Machine-learning estimates, not calculations

surrogate r²SCAN+rVV10 gives the TiO2-ended BaTiO3(001)/CuPd(110) interface (remark: this method failed a lab check: a work of adhesion's change between two substrates) a W_sep of 1.4 J/m2.
surrogate r²SCAN+rVV10 predicts that PbI2(0001) on Rb2SnCl6(111) has a W_sep of 0.2 J/m2.
surrogate r²SCAN+rVV10 predicts that Cmcm Nb2B3(010) on Cmcm TaB(111) has a W_sep of 4.4 J/m2.
surrogate r²SCAN+rVV10 gives ThTe(100) on Ir2P(100) a W_sep of 6.3 J/m2.
surrogate r²SCAN+rVV10 predicts that HfSi(210) on cubic C(100) (remark: this method failed a lab check: work of separation) has a W_sep of 3 J/m2.
surrogate r²SCAN+rVV10 predicts that YGe3(010) on Sn(100) has a W_sep of 1.9 J/m2.
surrogate r²SCAN+rVV10 predicts that TaB2(0001) on W5Si3(101) has a W_sep of 5.1 J/m2.
surrogate r²SCAN+rVV10 predicts that HfRu(100) on BeO(11-20) (remark: this method failed a lab check: work of separation) has a W_sep of 2.2 J/m2.